Estimates for ideal, clean interfaces

Au(110) covered by Ti3B4(001)
functional: ML-estimated r2SCAN+rVV10
ideal work of separation: 3.47 J/m^2

WC(11-20) covered by RuAl(100)
functional: ML-estimated r2SCAN+rVV10
ideal work of separation: 5.98 J/m^2

MgI2(01-11) covered by RuB2(001)
functional: ML-estimated r2SCAN+rVV10
remark: this method failed a lab check: work of separation
ideal work of separation: 1.1 J/m^2

Mo3Ge(111) covered by Pt2Si3(0001)
functional: ML-estimated r2SCAN+rVV10
ideal work of separation: 4.07 J/m^2

P4/nmm ZrSiS(001) on P4/nmm LaCuOS(001)
functional: ML-estimated r2SCAN+rVV10
remark: this method failed a lab check: work of separation
ideal work of separation: 0.9 J/m^2

Xe(110) covered by TiO2(110) [P4_2/mnm]
functional: ML-estimated r2SCAN+rVV10
ideal work of separation: 0.14 J/m^2

Pm-3m LuPd(111) on P-3m1 PtTe2(0001)
functional: ML-estimated r2SCAN+rVV10
ideal work of separation: 1.8 J/m^2

ZrB2(10-11) covered by SrPd5(0001)
functional: ML-estimated r2SCAN+rVV10
ideal work of separation: 4.05 J/m^2

Mg2Ge(110) covered by V2AlC(10-10)
functional: ML-estimated r2SCAN+rVV10
remark: this method failed a lab check: work of separation
ideal work of separation: 1.55 J/m^2

Cr3Si(100) covered by NdSb(100)
functional: ML-estimated r2SCAN+rVV10
ideal work of separation: 2.73 J/m^2

P63/mmc La(0001) on Fm-3m Xe(111)
functional: ML-estimated r2SCAN+rVV10
remark: this method failed a lab check: work of separation
ideal work of separation: 0.14 J/m^2

ZrMo2(111) covered by bcc W(110)
functional: ML-estimated r2SCAN+rVV10
ideal work of separation: 6.05 J/m^2

Pnma ZrPtGe(101) on Fm-3m Ni(110)
functional: ML-estimated r2SCAN+rVV10
ideal work of separation: 3.72 J/m^2

NiTiO3(0001) covered by SrO(100)
functional: ML-estimated r2SCAN+rVV10
ideal work of separation: 1.59 J/m^2

F-43m CdS(100) on Pm-3m ScF3(100)
functional: ML-estimated r2SCAN+rVV10
ideal work of separation: 1.14 J/m^2

P6/mmm YGa2(0001) on P63/mmc CuS(0001)
functional: ML-estimated r2SCAN+rVV10
ideal work of separation: 3.98 J/m^2

P4/mmm SrNb4O6(001) on I4/mmm Ba2ZrO4(001)
functional: ML-estimated r2SCAN+rVV10
remark: this method failed a lab check: work of separation
ideal work of separation: 2.37 J/m^2

MoO3(100) covered by SmSI(0001)
functional: ML-estimated r2SCAN+rVV10
ideal work of separation: 0.11 J/m^2

Fm-3m Rh(110) on F-43m CuBr(110)
functional: ML-estimated r2SCAN+rVV10
remark: this method failed a lab check: work of separation
ideal work of separation: 1.9 J/m^2

HfTe2(0001) covered by Pt(100)
functional: ML-estimated r2SCAN+rVV10
ideal work of separation: 1.51 J/m^2

Dy(10-10) covered by HfH2(101)
functional: ML-estimated r2SCAN+rVV10
ideal work of separation: 2.28 J/m^2

Cd(0001) on VC(001) (rock salt structure)
functional: ML-estimated r2SCAN+rVV10
remark: this method has passed no lab check, and failed one on pairs that react
ideal work of separation: 1.05 J/m^2

SrSn(111) covered by Y3Ge4(001)
functional: ML-estimated r2SCAN+rVV10
ideal work of separation: 1.3 J/m^2

Ti5Si4(100) covered by Cu2SnTe3(010)
functional: ML-estimated r2SCAN+rVV10
ideal work of separation: 2 J/m^2